# Surrogate-model predictions

ML-r2SCAN+U run on RbNiH₃ [P6₃/mmc] finished: lattice vibrational free energy at 600 K = 13 meV per atom
ML-r2SCAN meta-GGA run on SmEuPaB2O8 [P-31c] finished: lattice vibrational free energy at 600 K = -35 meV per atom
ML-r2SCAN meta-GGA run on Tc₆Sn₅ [C2/c] finished: lattice vibrational free energy at 600 K = -167 meV per atom
ML-r2SCAN meta-GGA run on Zr₅Si₃Bi [P6₃/mcm] finished: lattice vibrational free energy at 600 K = -133 meV per atom
ML-r2SCAN meta-GGA run on CrRuS₄ [P2₁/c] finished: lattice vibrational free energy at 600 K = -65 meV per atom
ML-r2SCAN meta-GGA run on UTaV₃Cl [I4̄m2] finished: lattice vibrational free energy at 600 K = -145 meV per atom
ML-r2SCAN meta-GGA run on Sr2Ca4Cu3W2SeO18 [P-1] finished: lattice vibrational free energy at 600 K = -60 meV per atom
ML-r2SCAN+U run on KMnCoF₅ [P321] finished: lattice vibrational free energy at 600 K = -114 meV per atom
ML-r2SCAN meta-GGA run on InBiSb₃RuWO₁₃ [P3̄1c] finished: lattice vibrational free energy at 600 K = -67 meV per atom
ML-r2SCAN+U run on La₂AlGaO₆ [P2₁/c] finished: lattice vibrational free energy at 600 K = -52 meV per atom
ML-r2SCAN meta-GGA run on Rb₃KMg₂Sn₂ [Pm] finished: lattice vibrational free energy at 600 K = -255 meV per atom
ML-r2SCAN+U+rVV10 run on TiOI [Pmmn] finished: lattice vibrational free energy at 600 K = -119 meV per atom
ML-r2SCAN meta-GGA run on Mg₂In₂SeS₃ [C2] finished: lattice vibrational free energy at 600 K = -147 meV per atom
ML-r2SCAN meta-GGA run on SbRh₃B₂ [P6/mmm] finished: lattice vibrational free energy at 600 K = -106 meV per atom
ML-r2SCAN meta-GGA run on BaOs₂Sn₂ [P4/nmm] finished: lattice vibrational free energy at 600 K = -214 meV per atom
ML-r2SCAN meta-GGA run on YPdIrO₆ [P3̄1c] finished: lattice vibrational free energy at 600 K = -43 meV per atom